## KRbNd<sub>2</sub>Ti<sub>4</sub>O<sub>12</sub> [P-1]
ML-r2SCAN+rVV10 results
hole mass: 5.7 m_e